Predictions of a model fitted to DFT for real and hypothetical materials:

When the NiAl(110)/Ta<sub>2</sub>O<sub>5</sub>(100) interface is calculated with ML-r2SCAN+rVV10 with HSE06 band edges, the electron injection barrier is 0.64 eV.
When the Ta(110)/BaO-terminated BaSnO<sub>3</sub>(001) interface is calculated with ML-r2SCAN+rVV10 with HSE06 band edges, the electron injection barrier is -0.74 eV.